Estimates, from a fitted model

For each compound: ML-estimated band gap energy [eV]; ML-estimated average atomic volume [Å³]; ML-estimated melting point [kelvins]; ML-estimated isotropic shear modulus [gigapascals]
Rb2Ce(PO4)2 | 2.52, 16.53, 1286, 24.9
Sn0.14Te0.28Pb0.86S0.72 | 0.41, 28.1, 1082, 24.2
CdTeS3 | 1.97, 24.3, 826, 16.3
Sr2MnSi2S6O | 3.62, 22.5, 1353, 22.0
Sr2TiS3F2 | 1.60, 19.42, 1433, 30.4
Mg6Zn6Cd3Ge2Se17 | 2.50, 25.1, 1259, 19.4
La2BiLiSe5 | 1.11, 26.3, 1387, 23.9
Yb3Al5Fe2WO18 | 2.82, 10.54, 1865, 88
AgAl0.12Ga0.88O2 | 2.62, 12.22, 1555, 48.9
Ba3Yb2(PS4)4 | 2.53, 24.6, 1287, 16.4
Y4Hf3O12 | 5.46, 12.97, 2741, 92
MnZnGe0.4Pb1.6N4 | 1.00, 14.22, 1189, 47.7
RbLa2Cl7 | 6.78, 28.4, 1034, 13.3
orthorhombic Sn2SbS1.68Se0.32I3 (Cmcm) | 1.55, 33.2, 683, 10.5
Sr9B2C4Cl8 | 1.81, 23.7, 1251, 20.5
Ba2LaSb0.9Sn0.1Se5 | 1.81, 30.5, 1381, 20.8